Machine-learning estimates, not calculations

Crystal, Space group, Case, Method, Migration barrier [eV]
rhombohedral LiTaO3, No. 161, "diffusion of interstitial Pt, q = +1", ML-HSE06 hybrid DFT, 1.25
4H-SiC, No. 186, "W–vacancy pair moving on the C sublattice, q = -1", ML-estimated r2SCAN meta-GGA, 3.85
monoclinic ZrO2, No. 14, "diffusion of interstitial Fe, q = +4", ML-HSE06 hybrid DFT, 2.5
InGaZnO4, P2/m, "vanadium migration by the interstitial mechanism, ordered crystalline, charge +5", ML-r2SCAN meta-GGA, 1.57
orthorhombic NiSi, No. 62, F–vacancy pair moving on the Si sublattice, surrogate r2SCAN meta-GGA, 1.6
hexagonal La2O3, No. 164, "Cl–vacancy pair moving on the O sublattice, q = +3", ML-estimated HSE06 hybrid DFT, 0.8
GeO2, P3121, "N migration by the interstitial mechanism, α-quartz, charge -3", surrogate r2SCAN meta-GGA, 1.7
ZnSe, -, "diffusion of interstitial Ge, q = +2", ML-r2SCAN meta-GGA, 0.81
In2O3, Ia-3, "Cl migration by the interstitial mechanism, bixbyite, charge +3", estimated r2SCAN meta-GGA, 1.55
α-quartz SiO2, No. 154, "As–vacancy pair moving on the O sublattice, q = +3", ML-estimated r2SCAN meta-GGA, 3.55
Ge, Fd-3m, "Si migration by the interstitial mechanism, diamond-cubic, charge +1", ML-predicted HSE06 hybrid DFT, 0.72
bulk 2H-WS2, No. 194, "diffusion of interstitial Sb, q = +1", ML-estimated HSE06 hybrid DFT, 0.98